Estimates from a network trained on simulations (not first-principles results).

Calculations on Ca2Ni3Ir2Ga4 [Fmmm] with ML-r²SCAN yield an elastic constant (C33) of 198 GPa. With ML-r²SCAN, we obtain for tetragonal MgAg<sub>2</sub>SiS<sub>4</sub> [P-42m, no. 111] a largest longitudinal e of 0.30 C/m². With ML-r²SCAN+U shifted to the HSE06 gap, we obtain for BaVFe17O26 [C2/m] an efficiency of an ideal solar cell 0.5 μm thick by direct absorption of 19.3 %. Calculations on AgScGeO5 [C2/c] with ML-r²SCAN yield an electron density of states mass of 5.4 m_e. Calculations on NiCrSe4 [P2/m] with ML-r²SCAN yield a largest atomic moment of 2.79 μB. With ML-r²SCAN, we obtain for cubic Pd<sub>24</sub>InAl<sub>7</sub> [Fm-3m, no. 225] a resistivity times mean free path of 13.5 ×10⁻¹⁶ Ω m². Calculations on orthorhombic Bi<sub>2</sub>Mg<sub>3</sub>HfBa<sub>6</sub>S<sub>15</sub> [Cmc2<sub>1</sub>, no. 36] with ML-r²SCAN+rVV10 yield a gap slope with pressure of -29 meV/GPa. With ML-r²SCAN+SOC, we obtain for rhombohedral TaRb<sub>3</sub>TeS<sub>3</sub> [R3m, no. 160] a valence spin splitting of 0.03 meV. With ML-r²SCAN, we obtain for Nb4Co5Ni15 [Pmmm] an absorption of a small sphere in water (400 to 700 nm) of 9.4 μm²/μm³. With ML-r²SCAN+rVV10, we obtain for Ca(001) in contact with MgO(001) a spacing of 2.82 Å. With ML-r²SCAN+rVV10, we obtain for the half-Heusler HoNiSb(110)/trigonal CaO<sub>2</sub>H<sub>2</sub>(0001) interface a shortest distance across of 2.13 Å. With ML-r²SCAN, we obtain for orthorhombic SnTi<sub>2</sub>Sb<sub>3</sub> [Fmm2, no. 42] a Young's modulus of 130 GPa. Calculations on trigonal V<sub>2</sub>BiNa<sub>3</sub>O<sub>8</sub> [P-3m1, no. 164] with ML-r²SCAN yield an electron mass (along c) of 7.2 m_e. With ML-r²SCAN+U and PBEsol+U, we obtain for orthorhombic Cr<sub>2</sub>NdBaO<sub>5</sub> [Pmma, no. 51] a highest polar longitudinal frequency of 690 cm-1. Calculations on tetragonal In<sub>8</sub>Te [I4/mmm, no. 139] with ML-r²SCAN yield an interband ε2 (3 eV) of 8.4. Calculations on rhombohedral MoZn<sub>4</sub>N<sub>4</sub> [R-3m, no. 166] with ML-r²SCAN yield a mean interband ε2 from 800 to 2500 nm of 5.9.